ML-r²SCAN+rVV10 gives the bismuth magnesium telluride Bi$_2$Mg$_8$Te$_5$ [I4$_1$/amd] (at 300 kelvin) a κ$_L$ (isotopically pure) of 2.4 W/m-K. ML-r²SCAN+rVV10 gives monoclinic CsRbMgI₄ [P2₁/m] an electron band mass of 0.3 m_e. ML-r²SCAN+rVV10 with HSE06 band edges predicts that TiO$_2$(101) [I4$_1$/amd] deposited on monoclinic TaON(100) has a barrier height for holes going from the film to the substrate of -1.0 eV. ML-HSE06 hybrid DFT gives MgMn$_2$Ni$_3$TeO$_7$ [P-1] an ε(0) of 13. ML-HSE06 on a learned potential's paths predicts that vacancy-mediated Lu self-diffusion in Lu$_2$Ge$_2$O$_7$ [C2/m] (ion charge: 3, path: the easiest) has an activation energy for migration of 1.6 eV. ML-r2SCAN meta-GGA predicts that intermetallic Ti$_6$Pt$_5$Ga [Pmmm] has a predicted E$_g$ of 0.0 eV. an ML model of the study of a defect (r²SCAN, against HSE06's band edges) predicts that Li substituting for Ni (LiNi) in nickel silicide NiSi$_{64}$ [R-3m] (remark: further charges may be stable) has a mid-gap defect formation energy in the most favourable chemical-potential limit of 0.7 eV. ML-r²SCAN+rVV10 with HSE06 band edges predicts that 1L arsenene supported on Zr(0001) (remark: this method failed a lab check) has a Φ$_{Bn}$ of 1.1 eV. ML-r2SCAN meta-GGA gives La2SrNbO6 [P21/c] (remark: without LO-TO splitting) a top zone-centre optical mode of 652 1/cm. ML-r²SCAN+U on a learned potential's paths gives vacancy-mediated Ni self-diffusion in scandium nickel oxide Sc$_2$NiO$_4$ [Cmce] (ion charge: 2, path: the easiest) an activation energy for migration of 2.5 eV. ML-r²SCAN with HSE06 band edges predicts that a P-on-Se antisite (PSe) in ZnAlPSe [R3m] (growth conditions giving the lowest defect formation energy) (remark: further charges may be stable) has a ΔH$_f$ (E$_F$ = E$_{VBM}$ + E$_g$/2) of 0.1 eV. ML-r2SCAN meta-GGA gives a dilute S solute in Ru [Fm-3m] a solution energy E$_{sol}$ (elemental solute reference) of 1.6 eV. ML-r²SCAN+U+rVV10 predicts that ZnCr$_3$Ni$_2$S$_5$O$_{10}$ [P-1] has a formation energy from the elements of -1.4 eV/atom. ML-r2SCAN meta-GGA gives Ba$_3$C$_6$NF$_2$ [R3m] a formation energy from the elements of -1.3 eV/atom. ML-r2SCAN meta-GGA predicts that intermetallic Pt$_4$AuZn$_5$ [P2/m] has a predicted E$_g$ of 0.0 eV. an ML model of the study of a defect (r²SCAN, against HSE06's band edges) gives N substituting for O (NO) in samarium magnesium palladium oxide Sm$_2$MgPdO$_6$ [P2$_1$/c] (remark: further charges may be stable) a mid-gap defect formation energy in the most favourable chemical-potential limit of 4.7 eV. ML-r²SCAN+rVV10 predicts that the (100) face of Sn$_2$PoS$_6$ [P2/m] has an ionization potential of 6.5 eV. ML-r2SCAN meta-GGA gives the silver manganese chromium sulfide AgMnCr$_4$S$_8$ [F-43m] a shear modulus of 27 GPa. ML-r2SCAN meta-GGA gives the strontium calcium oxide SrCa$_5$O$_6$ [C2/m] (remark: without LO-TO splitting) a top zone-centre optical mode of 486 1/cm. ML-r2SCAN meta-GGA predicts that intermetallic Al$_6$Ag$_5$Ga [Immm] has a shear modulus of 27 GPa. ML-r2SCAN meta-GGA predicts that the (21-31) face of Si$_3$O$_4$F [R-3m] has an ionization potential of 6.3 eV. ML-r2SCAN meta-GGA gives the (001) face of platinum palladium antimonide Pt$_3$Pd$_{11}$Sb$_2$ [C2/m] a surface energy σ of 1.4 J m⁻². ML-r2SCAN meta-GGA predicts that intermetallic Zr$_7$Ti$_{16}$Mn$_8$Ga [Cmmm] has a formation energy from the elements of -0.1 eV/atom. ML-r2SCAN meta-GGA predicts that the (100) face of intermetallic Ca$_2$Ag$_2$Sn [P4/mbm] has a surface energy σ of 0.8 J m⁻². ML-HSEsol gives RbAgNb$_4$As$_2$S$_{20}$ [P1] (remark: without LO-TO splitting) a top zone-centre optical mode of 541 1/cm. ML-HSE06 hybrid DFT gives the bismuth cobalt tin oxide Bi$_2$CoSnO$_6$ [R3] a predicted E$_g$ of 3.6 eV. ML-r2SCAN meta-GGA gives intermetallic HfRh$_4$Al$_3$ [Pm-3] a Drude plasma frequency of 3.5 eV. ML-r2SCAN meta-GGA gives the (001) face of lutetium zinc gallium oxide LuZnGaO$_4$ [C2/m] an ionization potential of 6.5 eV. ML-r²SCAN+rVV10 gives Ca3GeTe4 [R-3m] a predicted E$_g$ of 1.8 eV. ML-r²SCAN+rVV10 predicts that amorphous Si81N19 at 2.248 g/cm³ (remark: a learned potential made the glass) has a Young modulus of 120 GPa. ML-r²SCAN with HSE06 band edges gives F substituting for O (FO) in AlLaO$_2$(O$_2$) [Cm] (remark: further charges may be stable) a (1+/0) thermodynamic transition level above the valence band edge of 1.6 eV. ML-r2SCAN meta-GGA gives the (310) surface of Sr4B2BrN4Cl [C2/m] an ionization potential of 3.8 eV.